Approximate values from a learned model for materials that may not exist (not simulated directly):

monoclinic La3Sb2Se (space group Pm) was studied in ML-DFT-r2SCAN, where its room-temperature resistivity equals 32.9 μΩ cm.

Cu5ZnAl2 (space group P4/mmm) was studied in ML-PBEsol + SOC, where its room-temperature resistivity equals 4.9 μΩ cm.

Within ML-DFT-r2SCAN, cubic LuTi7N8 (space group Fm-3m) is found to have a room-temperature resistivity of 25.3 μΩ cm.

Within ML-DFT-r2SCAN, triclinic Sc3O4 (space group P1) is found to have a room-temperature resistivity of 57 μΩ cm.

monoclinic Ti2GeSi (space group P21/m) was studied in ML-DFT-r2SCAN, where its room-temperature resistivity equals 25.3 μΩ cm.

Within ML-DFT-PBEsol, monoclinic Ti3ZnPt3Rh (space group P21) is found to have a room-temperature resistivity of 61 μΩ cm.

Within ML-PBEsol + SOC, orthorhombic PtAgAu2 (space group Cmmm) is found to have a room-temperature resistivity of 4.27 μΩ cm.

Within ML-DFT-PBEsol, monoclinic Pa8AlCu3Si20 (space group P2/m) is found to have a room-temperature resistivity of 61 μΩ cm.